# A fitted model's guesses (not simulated directly)

## Fm3̄m RbBr(110)/Pm3̄m PbTiO₃(110) interface
ML-r2SCAN+rVV10 with HSE06 band edges results
valence offset (film less substrate): -0.88 eV

## P6₃/mmc WSe₂(0001)/F4̄3m AlAs(111)A interface
ML-r2SCAN+rVV10 with HSE06 band edges results
valence offset (film less substrate): -0.37 eV

## Pna2₁ CdP₂(100)/R3̄m LiCoO₂(101̄4) interface
ML-r2SCAN+rVV10 with HSE06 band edges results
valence offset (film less substrate): 1.41 eV

## R3̄ ZnTiO₃(0001)/Fm3̄m HfO₂(111) interface
ML-r2SCAN+rVV10 with HSE06 band edges results
valence offset (film less substrate): 0.46 eV

## P6₃/mmc MoS₂(0001)/I4̄2d CuBS₂(101) interface
ML-r2SCAN+rVV10 with HSE06 band edges results
valence offset (film less substrate): -0.24 eV

## Fm3̄m RbI(110)/C2/m BiSe₂(101̄) interface, lattice match 2
ML-r2SCAN+rVV10 with HSE06 band edges results
valence offset (film less substrate): -1.14 eV

## P4̄2₁m BaS₃(100)/R3̄m KLaTe₂(101̄4) interface
ML-r2SCAN+rVV10 with HSE06 band edges results
valence offset (film less substrate): -0.82 eV

## I-42m NiSi3P4(100) on P4/nmm Ba2OTe(001)
ML-r2SCAN+rVV10 with HSE06 band edges results
valence offset (film less substrate): 0.50 eV

## P212121 KAs(001) on R-3c Al2O3(0001)
ML-r2SCAN+rVV10 with HSE06 band edges results
valence offset (film less substrate): 4.05 eV

## P4/nmm CaHI(001)/Pna2₁ ZnGeN₂(010) interface
ML-r2SCAN+rVV10 with HSE06 band edges results
valence offset (film less substrate): -0.22 eV

## P6₃/mmc LiNbO₂(0001)/Pm3̄m TlBr(100) interface
ML-r2SCAN+rVV10 with HSE06 band edges results
valence offset (film less substrate): 1.93 eV

## P-1 HfZrO4(001) [baddeleyite (001)] on F-43m GaAs(100)
ML-r2SCAN+rVV10 with HSE06 band edges results
valence offset (film less substrate): -3.83 eV